Formula; Symmetry; Method; avg. Im ε_inter for λ from 800 to 2500 nm
GaCoNiEr; F-43m, no. 216; ML-r2SCAN meta-GGA; 25.5
Fe6IrGa; R-3m, no. 166; ML-r2SCAN meta-GGA; 44.9